These calculated values have been blurred a little, so none is exact

cubic Y2O3 [Ia-3], single O vacancy with the Al-on-Y substitution as its nearest neighbour by approximate HSE06 => binding energy associated with Al_Y(-1) + v_O(-1) → Al_Y–v_O(-2) 0.78 eV
GaP, -3 state of Ga-site Sc with an adjacent Ga vacancy, zinc-blende by approximate r2SCAN => hopping barrier for long-range diffusion (in all three dimensions) 2.24 eV
tetragonal SrTiO3, P interstitial, q = +5 by approximate HSE06 => rate-limiting migration barrier (in all three dimensions) 2.26 eV
zinc-blende BAs, substitutional Ti on the B sublattice diffusing with a B vacancy [-2] by approximate r2SCAN (remark: In r2SCAN, at the lowest form, the triplet lies only +0.22 eV from the closed shell before it relaxes, and it has a path only in the smaller cell) => energy barrier for diffusion (excluding formation) (in all three dimensions) 3.38 eV
zinc-blende AlAs [F-43m], vacancy of Al next to a vacancy of As by approximate HSE06 (remark: v_Al can rearrange into a lower defect) => complex binding energy for total charge -2 2.41 eV
silicon, Sn on Si's site next to Zn on Si's site by approximate HSE06 => association energy for Sn_Si(0) + Zn_Si(0) → Sn_Si–Zn_Si(0) 0.27 eV
4H-SiC, Ti at a site normally held by Si as a nearest neighbour of O at an interstitial site by approximate HSE06 => complex binding energy, Ti_Si(0) + O_i(+1) → Ti_Si–O_i(+1) 0.71 eV
sinoite (Si2N2O), 1NN complex of P occupying one Si site with the P-on-Si substitution by approximate HSE06 => position of the +2/0 level above the VBM 3.93 eV